# Surrogate-model predictions for possibly hypothetical materials (not first-principles results)

When monoclinic C4H12AlN in P2_1/c, monoclinic is calculated with ML-r2SCAN+rVV10 shifted to the HSE06 gap, the refractive index at 589 nm is 1.6.
We ran ML-r2SCAN shifted to the HSE06 gap on monoclinic RhPSe in P2_1/c, monoclinic and found that its refractive index at 589 nm is 5.2.
We ran ML-r2SCAN+rVV10 shifted to the HSE06 gap on monoclinic SrYAgS3 in P2_1/m, monoclinic and found that its refractive index at 589 nm is 2.5.
When monoclinic Na3Ti2Mn3Se4O24 in Cm, monoclinic is calculated with ML-r2SCAN+U shifted to the HSE06 gap, the refractive index at 589 nm is 2.0.
When CoRe3(TaO4)4 in Pm is calculated with ML-r2SCAN+U shifted to the HSE06 gap, the refractive index at 589 nm is 2.9.
When monoclinic RbGaP2S7 in C2, monoclinic is calculated with ML-r2SCAN+rVV10 shifted to the HSE06 gap, the refractive index at 589 nm is 2.3.
When BiLiSn in F-43m is calculated with ML-r2SCAN shifted to the HSE06 gap, the refractive index at 589 nm is 3.5.
We ran ML-r2SCAN+rVV10 shifted to the HSE06 gap on orthorhombic La2AgInTe5 in Cmc2_1, orthorhombic and found that its refractive index at 589 nm is 4.0.